Neural-network predictions (not simulated directly):

crystal  symmetry  theory  remark  result
Ag6 Ge1 Ni42 Se16 Sn7  P3m1, #156  ML-r2SCAN  -  interband ε2 (3 eV) 10.0
Mg1 O3 Ru1  Cmcm, #63  ML-HSE06  -  birefringence 0.585
Au12 Co1 Ge8 Ni2 Sr6  P$\bar{4}$m2, #115  ML-r2SCAN  probably metallic, and in good metals electrons carry most of the heat  minimum lattice thermal conductivity 0.480 W/(m K)
SrBi2MnO6  R3  ML-r²SCAN+U and HSE06  -  largest longitudinal d 72.4 pC/N